- Si(100)/ZnO(0001)A interface: ML-r2SCAN+rVV10 with HSE06 band edges VBO (film relative to the substrate) 2.02 eV
- triclinic SrZnGaH8Os (P-1, No. 2): ML-GW (G₀W₀@r2SCAN) predicted electronic band gap 3.71 eV
- HfGeO4(112) covered by Cu(001): ML-r2SCAN+rVV10 with HSE06 band edges Schottky barrier height for electrons 2.85 eV
- CsErO2 (C2/c), interstitial O: ML-r2SCAN with HSE06 band edges (remark: further charges may be stable; 4f levels left out) ε(0/+) − Ev 0.69 eV
- orthorhombic strontium indium sulfide (Fddd, No. 70), In_Sr defect: ML-r2SCAN+rVV10 with HSE06 band edges (remark: further charges may be stable) ε(0/+) − Ev 1.47 eV
- monoclinic C4H21NO6 (P2_1/m, No. 11), F_O defect: ML-DD-RSH-CAM (remark: further charges may be stable) ε(0/+) − Ev 6.26 eV
- tetragonal Na5LuMo4O16 (I4_1/a, No. 88): ML-DFT-r2SCAN effective mass of holes 14.4 m0
- orthorhombic Y3GaO6 (Cmc2_1, No. 36): ML-DFT-r2SCAN average lattice thermal conductivity κL at 300 K without isotope scattering (Boltzmann transport equation, r2SCAN) 5.7 W m-1 K-1
- orthorhombic Lu3Co3Bi7Os2O30 (Pma2, No. 28): ML-DFT-r2SCAN plasma frequency 0.96 eV
- tetragonal LiMg2AlS4 (I-42m, No. 121), V_Al defect: ML-DFT-HSE06 (remark: further charges may be stable) ε(0/+) − Ev 1.80 eV
- tetragonal Y2MnPt9 (P4/mmm, No. 123): ML-DFT-HSE06 predicted electronic band gap 0.00 eV
- monoclinic ThSeO4 (P2_1/c, No. 14): ML-DFT-r2SCAN modulus of rigidity 41.5 GPa
- trigonal Mg4Pb2AgAu (P-3, No. 147): ML-DFT-r2SCAN predicted electronic band gap 0.00 eV
- tetragonal spinel zinc manganite, (118)-oriented surface, from the bulk band edges: ML-DFT-HSE06 ionization potential 6.40 eV
- orthorhombic MgTiN2 (Cmcm, No. 63): ML-DFT-r2SCAN static dielectric constant κ 48.7
- melt-quenched amorphous (Al2O3)0.685(Lu2O3)0.167(SiO2)0.148: ML-r2SCAN with HSE06's shift (remark: a learned potential made the glass; this method failed a lab check) predicted Tauc band gap 5.74 eV